| crystal | symmetry | case | method | remark | result |
|---|---|---|---|---|---|
| ZnGaSe2 | Pnnm | - | ML-r²SCAN+rVV10 | - | predicted energy gap 1.71 eV |
| Ba7Sc16Te28S3 | Pmn21 | (110) surface | ML-r²SCAN | - | ionisation energy 4.93 eV |
| B2 Li2 Mn1 Ta1 W2 | No. 166 | - | ML-r²SCAN | - | plasma frequency 2.76 eV |
| aluminum nitride (0001)–nickel germanide interface | - | - | ML-r²SCAN | - | interface energy 2.17 J m⁻² |
| Ba1 Cu3 Rh2 | No. 15 | - | ML-r²SCAN | - | plasma frequency 2.69 eV |
| graphite contact to monolayer tin disulfide | - | - | ML-r²SCAN+rVV10 | - | work of separation without relaxation 0.28 J m⁻² |
| C1 La6 Pt2 | No. 14 | - | ML-r²SCAN | - | bulk modulus K 45.4 GPa |
| Cr3 Ni12 O25 Sc3 Si2 | No. 19 | - | ML-HSE | - | predicted energy gap 3.80 eV |
| double perovskite Ca2InNbO6 | - | oxygen vacancy, in the growth limit that most favours this defect | ML-r²SCAN with HSE06 band edges | further charges may be stable | formation energy with the Fermi level at midgap 0.88 eV |
| CuRhO2(01-12) [R-3m] grown on molybdenum disulfide (0001) [P63/mmc] | - | - | ML-r²SCAN+rVV10 with HSE06 band edges | - | VBO (CuRhO2 − MoS2) -0.14 eV |
| Au2 La5 Pd1 Pt4 Sr6 | No. 166 | - | ML-r²SCAN | - | predicted energy gap 0.00 eV |
| calcium selenate(110) slab | No. 64 | from the bulk band edges | ML-r²SCAN | - | ionisation energy 8.22 eV |
| Ga1 Gd1 Nb1 | No. 139 | - | ML-GGA-PBEsol | - | electron-phonon resistivity at 300 K 58 μΩ·cm |
| N5 Sc1 Si3 | No. 62 | - | ML-r²SCAN, quasi-harmonic to first order | - | direction-averaged linear expansion coefficient α_L(300 K) computed with the r2SCAN functional 3.1 ppm/°C |
| monolayer HfS2 on Ni(100) | - | - | ML-r²SCAN+rVV10 with HSE06 band edges | this method failed a lab check | Schottky barrier height for electrons 0.43 eV |
| CdGeO3(H2O) bilayer | - | - | ML-r²SCAN+rVV10 | this method failed a lab check | work of adhesion (W_ad) 0.448 J m⁻² |
| PbTixGe1−xO3 (x = 0.25)/strontium zirconate heterostructure on SrZr0.75Ti0.25O3(001) | - | - | an ML model of a dielectric-dependent hybrid+SOC | this method failed a lab check | VBO (PbTi0.25Ge0.75O3 − SrZrO3) 1.27 eV |
| silicon(001)–Ti3Au interface | - | - | ML-r²SCAN with HSE06 band edges | this method failed a lab check | Schottky barrier height for electrons 0.29 eV |
| BiPtS3 | P4/nmm | (001) surface | ML-r²SCAN+rVV10 | - | work function 5.05 eV |
| Zr in Al at 400 K | - | - | ML-r²SCAN | - | free energy change per solute atom on segregation from the bulk to grain boundaries -0.47 eV |
| ordered Hf0.5Zr0.5Si2O6 | No. 119 | - | ML-r²SCAN | - | predicted energy gap 5.48 eV |
| Fe4 Si2 V1 | No. 136 | neutral silicon vacancy, μ_Si at the Si-rich limit | ML-r²SCAN | - | formation energy E_f 2.47 eV |
| amorphous Sb23As18Te59 | - | - | an ML model of a learned potential | - | mass per unit volume 5.85 g/cm³ |
| B2 H1 Li2 Re3 S9 | No. 2 | bromine substitutional on sulfur | ML-HSE | further charges may be stable | (+/0) defect level above the top of the valence band 1.65 eV |